{"formula": "WZr/a-ZrO2 gate stack, interfacial oxygen 2 nm⁻²", "xc": "ML-DFT (r2SCAN)", "remark": "a learned potential made the glass; this method failed a lab check", "effective work function [eV]": 3.70}
{"formula": "MnZr/a-ZrO2 gate stack, interfacial oxygen 7 nm⁻²", "xc": "ML-DFT (r2SCAN)", "remark": "a learned potential made the glass; this method failed a lab check", "effective work function [eV]": 3.67}
{"formula": "MoZn/a-ZrO2 gate stack", "xc": "ML-DFT (r2SCAN)", "remark": "a learned potential made the glass; this method failed a lab check", "effective work function [eV]": 3.95}
{"formula": "largely disordered Ru3Pb/a-SiO2 gate stack", "xc": "ML-DFT (r2SCAN)", "remark": "a learned potential made the glass; this method failed a lab check", "effective work function [eV]": 4.22}
{"formula": "crystalline AlCr/a-HfO2 gate stack", "xc": "ML-DFT (r2SCAN)", "remark": "a learned potential made the glass; this method failed a lab check", "effective work function [eV]": 3.58}
{"formula": "Lu3Y on amorphous HfO2", "xc": "ML-DFT (r2SCAN)", "remark": "a learned potential made the glass; this method failed a lab check", "effective work function [eV]": 3.33}
{"formula": "Ag3In/a-ZrO2 gate stack", "xc": "ML-DFT (r2SCAN)", "remark": "a learned potential made the glass; this method failed a lab check", "effective work function [eV]": 4.03}
{"formula": "CoIn/a-Al2O3 gate stack, interfacial oxygen 2 nm⁻²", "xc": "ML-DFT (r2SCAN)", "remark": "a learned potential made the glass; this method failed a lab check", "effective work function [eV]": 4.53}
{"formula": "crystalline TcW on amorphous HfO2 with 4.5 O/nm² between them", "xc": "ML-DFT (r2SCAN)", "remark": "a learned potential made the glass; this method failed a lab check", "effective work function [eV]": 4.51}
{"formula": "manganese aluminum/a-HfO2 gate stack", "xc": "ML-DFT (r2SCAN)", "remark": "a learned potential made the glass; this method failed a lab check", "effective work function [eV]": 3.57}
{"formula": "Pt3Cd/a-HfO2 gate stack", "xc": "ML-DFT (r2SCAN)", "remark": "a learned potential made the glass; this method failed a lab check", "effective work function [eV]": 4.63}
{"formula": "crystalline W3Lu/a-Al2O3 gate stack, interfacial oxygen 2 nm⁻²", "xc": "ML-DFT (r2SCAN)", "remark": "a learned potential made the glass; this method failed a lab check", "effective work function [eV]": 3.91}
{"formula": "crystalline Cu3Ta/a-ZrO2 gate stack", "xc": "ML-DFT (r2SCAN)", "remark": "a learned potential made the glass; this method failed a lab check", "effective work function [eV]": 3.85}
{"formula": "Tl on amorphous HfO2", "xc": "ML-DFT (r2SCAN)", "remark": "a learned potential made the glass; this method failed a lab check", "effective work function [eV]": 3.83}
{"formula": "ZrN on amorphous Al2O3", "xc": "ML-DFT (r2SCAN)", "remark": "a learned potential made the glass; this method failed a lab check", "effective work function [eV]": 3.26}
{"formula": "crystalline Ta3MoN4/a-HfO2 gate stack, interfacial oxygen 4.5 nm⁻²", "xc": "ML-DFT (r2SCAN)", "remark": "a learned potential made the glass; this method failed a lab check", "effective work function [eV]": 4.77}
{"formula": "Ba3Al/a-Al2O3 gate stack", "xc": "ML-DFT (r2SCAN)", "remark": "a learned potential made the glass; this method failed a lab check", "effective work function [eV]": 3.23}
{"formula": "crystalline TiWC2/a-HfO2 gate stack", "xc": "ML-DFT (r2SCAN)", "remark": "a learned potential made the glass; this method failed a lab check", "effective work function [eV]": 4.21}
{"formula": "crystalline Pd3HfC4/a-Al2O3 gate stack, interfacial oxygen 4.5 nm⁻²", "xc": "ML-DFT (r2SCAN)", "remark": "a learned potential made the glass; this method failed a lab check", "effective work function [eV]": 4.48}
{"formula": "Be3In/a-ZrO2 gate stack", "xc": "ML-DFT (r2SCAN)", "remark": "a learned potential made the glass; this method failed a lab check", "effective work function [eV]": 3.65}
{"formula": "Al3Lu/a-ZrO2 gate stack", "xc": "ML-DFT (r2SCAN)", "remark": "a learned potential made the glass; this method failed a lab check", "effective work function [eV]": 3.68}
{"formula": "largely disordered CaTi on amorphous ZrO2", "xc": "ML-DFT (r2SCAN)", "remark": "a learned potential made the glass; this method failed a lab check", "effective work function [eV]": 3.52}
{"formula": "crystalline Nb3W/a-Al2O3 gate stack, interfacial oxygen 4.5 nm⁻²", "xc": "ML-DFT (r2SCAN)", "remark": "a learned potential made the glass; this method failed a lab check", "effective work function [eV]": 4.18}
{"formula": "largely disordered Ta3Ca/a-ZrO2 gate stack", "xc": "ML-DFT (r2SCAN)", "remark": "a learned potential made the glass; this method failed a lab check", "effective work function [eV]": 3.53}
{"formula": "crystalline HfMo on amorphous HfSiO4", "xc": "ML-DFT (r2SCAN)", "remark": "a learned potential made the glass; this method failed a lab check", "effective work function [eV]": 3.99}
{"formula": "Fe3Y/a-HfO2 gate stack, interfacial oxygen 7 nm⁻²", "xc": "ML-DFT (r2SCAN)", "remark": "a learned potential made the glass; this method failed a lab check", "effective work function [eV]": 3.70}
{"formula": "crystalline Hf3Pb on amorphous HfO2 with 4.5 O/nm² between them", "xc": "ML-DFT (r2SCAN)", "remark": "a learned potential made the glass; this method failed a lab check", "effective work function [eV]": 3.55}
{"formula": "crystalline YTiN2/a-HfSiO4 gate stack", "xc": "ML-DFT (r2SCAN)", "remark": "a learned potential made the glass; this method failed a lab check", "effective work function [eV]": 3.72}
{"formula": "CrMo/a-HfO2 gate stack", "xc": "ML-DFT (r2SCAN)", "remark": "a learned potential made the glass; this method failed a lab check", "effective work function [eV]": 3.87}
{"formula": "IrV/a-HfO2 gate stack, interfacial oxygen 2 nm⁻²", "xc": "ML-DFT (r2SCAN)", "remark": "a learned potential made the glass; this method failed a lab check", "effective work function [eV]": 4.39}
{"formula": "Ba3Ti/a-HfO2 gate stack, interfacial oxygen 2 nm⁻²", "xc": "ML-DFT (r2SCAN)", "remark": "a learned potential made the glass; this method failed a lab check", "effective work function [eV]": 3.25}
{"formula": "crystalline Ti3Pt/a-ZrO2 gate stack, interfacial oxygen 4.5 nm⁻²", "xc": "ML-DFT (r2SCAN)", "remark": "a learned potential made the glass; this method failed a lab check", "effective work function [eV]": 3.67}